Within ML-r2SCAN+rVV10 with HSE06 band edges, P-6m2 TaN(10-11) on F-43m AlAs(110) (remark: this method failed a lab check) is found to have an electron Schottky barrier of 0.87 eV. NaLiC2O4 in P-1 was studied in ML-r2SCAN+rVV10, where its ΔHf equals -1.69 eV atom⁻¹. TlNi₂Te₂ in I4/mmm was studied in ML-DFT-r2SCAN, where its K0 equals 40.8 GPa. NaBi₂F₇ in R-3m was studied in ML-DFT-r2SCAN, where its electronic dielectric permittivity εel (r2SCAN meta-GGA) equals 2.97. KRb₈CdBr₄Cl₇ in R-3c was studied in ML-DFT-HSE06, where its estimated electronic band gap equals 5.18 eV. amorphous (ZrO₂)₀.₈₇(Ta₂O₅)₀.₁₃ was studied in ML-r2SCAN+rVV10 (remark: a learned potential made the glass), where its Young's modulus equals 130 GPa. Within ML-r2SCAN+rVV10 with HSE06 band edges, the CdTe(110) (F-43m)/CaNb₂O₆(100) (Pbcn) heterojunction is found to have a VBO (CdTe relative to CaNb₂O₆) of 1.90 eV. Within ML-DFT-HSE06, amorphous La₀.₄₃Si₀.₂₉Ta₀.₂₈O₁.₄₄₈N₀.₃₁₈ (remark: a learned potential made the glass) is found to have an estimated E_gap (incl. tail states) of 4.21 eV. the (201) LaZr₃N₅ surface in Cm was studied in ML-DFT-r2SCAN, where its surface formation energy equals 1.29 J m-2. Hf3Rh5 on Ge(111) was studied in ML-DFT-r2SCAN, where its specific interface energy γi equals 0.59 J m-2. the (110) TaPdNi₂ surface in I4/mmm was studied in ML-DFT-r2SCAN, where its surface formation energy equals 2.58 J m-2. Within ML-PBEsol+U, Bi₂ThO₅ in C2/m (remark: without LO-TO splitting) is found to have a maximum zone-center phonon frequency (no LO-TO splitting) of 617 cm-1.